Estimated by a model fitted to DFT

- Pm-3m YPt3(111) on I41/amd BaCu2O2(100): estimated r2SCAN+rVV10 (remark: this method failed a lab check: work of separation) W_sep 1.75 J/m²
- W(110) [Im-3m] grown on cubic RbCaF3(110): estimated r2SCAN+rVV10 (remark: this method failed a lab check: work of separation) W_sep 0.86 J/m²
- tetragonal Ta2Se(001) grown on hexagonal Tm(10-10): estimated r2SCAN+rVV10 W_sep 1.66 J/m²
- Pm-3m NiAl(111) on Fm-3m Ca(110): estimated r2SCAN+rVV10 W_sep 2.59 J/m²
- cubic Na(110) grown on rhombohedral CdCN2(11-20): estimated r2SCAN+rVV10 (remark: this method failed a lab check: work of separation) W_sep 0.95 J/m²
- orthorhombic ScSi(001) grown on cubic ZnTe(110): estimated r2SCAN+rVV10 (remark: this method failed a lab check: work of separation) W_sep 0.8 J/m²
- tetragonal VNi3(001) grown on hexagonal Nb3S4(11-20): estimated r2SCAN+rVV10 W_sep 2.22 J/m²
- cubic Pt(111) grown on cubic Nb(111): estimated r2SCAN+rVV10 W_sep 5.41 J/m²